| Formula | Theory | Remark | Young–Dupré contact angle [degrees] |
|---|---|---|---|
| Co2Si-type Ni2Si(101) covered by W(110) | ML-r2SCAN+rVV10 | this method failed a lab check | 75 |
| TiAl-ended antiperovskite-type Ti3AlN(001) covered by Rh(111) | ML-r2SCAN+rVV10 | this method failed a lab check | 26 |
| In(101) on AlF3(11−20) (rhombohedral trifluoride structure) | ML-r2SCAN+rVV10 | this method failed a lab check | 128 |
| rock salt-type NaCl(110) covered by TiAl(101) | ML-r2SCAN+rVV10 | this method failed a lab check | 135 |
| K2NiF4-type Sr2TiO4(001) covered by Re(0001) | ML-r2SCAN+rVV10 | this method failed a lab check | 131 |
| ruthenium diboride-type OsB2(110) covered by Ga(010) | ML-r2SCAN+rVV10 | this method failed a lab check | 17 |
| delafossite-type PdCoO2(01−12) covered by Sb(0001) | ML-r2SCAN+rVV10 | this method failed a lab check | 1 |
| rock salt-type TaC(001) covered by Ta(110) | ML-r2SCAN+rVV10 | this method failed a lab check | 71 |
| rutile-type RuO2(101) covered by Al(111) | ML-r2SCAN+rVV10 | this method failed a lab check | 0 |
| rock salt-type NbC(001) covered by Ti(0001) | ML-r2SCAN+rVV10 | this method failed a lab check | 48 |
| fluorite-type CaF2(111) covered by Sb(0001) | ML-r2SCAN+rVV10 | this method failed a lab check | 108 |
| orthorhombic perovskite-type SrHfO3(001) covered by K(110) | ML-r2SCAN+rVV10 | this method failed a lab check | 0 |
| litharge-type PbO(001) covered by Sn(100) | ML-r2SCAN+rVV10 | this method failed a lab check | 112 |
| HfO2(110) (polar orthorhombic hafnia type) covered by Al3Sc(111) | ML-r2SCAN+rVV10 | this method failed a lab check | 88 |
| ruthenium diboride-type RuB2(110) covered by Ca(111) | ML-r2SCAN+rVV10 | this method failed a lab check | 0 |
| Pt(001) on Ta-ended TaN(10−11) (tungsten carbide structure) | ML-r2SCAN+rVV10 | this method failed a lab check | 3 |
| Ni(001) on Si-ended Ti3SiC2(0001) (312 MAX structure) | ML-r2SCAN+rVV10 | this method failed a lab check | 51 |
| orthorhombic perovskite-type NaTaO3(120) covered by Bi(0001) | ML-r2SCAN+rVV10 | this method failed a lab check | 99 |
| ilmenite-type MgTiO3(0001) covered by Ni(111) | ML-r2SCAN+rVV10 | this method failed a lab check | 128 |
| Ti-ended 312 MAX-type Ti3AlC2(0001) covered by Na(110) | ML-r2SCAN+rVV10 | this method failed a lab check | 0 |
| ζ-Fe2N-type Mo2C(101) covered by Ir(001) | ML-r2SCAN+rVV10 | this method failed a lab check | 63 |
| Fe(110) on TaB(101) (CrB structure) | ML-r2SCAN+rVV10 | this method failed a lab check | 55 |
| Sn-ended orthorhombic perovskite-type CaSnO3(010) covered by Nb(110) | ML-r2SCAN+rVV10 | this method failed a lab check | 66 |
| wurtzite-type AlN(10−10) covered by Os(0001) | ML-r2SCAN+rVV10 | this method failed a lab check | 105 |